## La2Hf6VFeBIr (space group P3)
ML-DFT-r2SCAN results
−Re(ε)/Im(ε) at a wavelength of 633 nm: 0.10